Rough figures, taken from calculations and perturbed at random

Q: What does approximate HSE06 give for Te on Si's site next to interstitial F in diamond cubic Si (Fd-3m)?
A: The pair binding energy (energy released on pairing) for (Te_Si-F_i)× from Te_Si• + F_i′ is 0.94 eV.

Q: What does approximate HSE06 give for a pair made of a substitutional O impurity at the N site and a substitutional B impurity at the Al site in w-AlN?
A: The pair binding energy (energy released on pairing) for (B_Al-O_N)• from B_Al× + O_N• is 0.47 eV.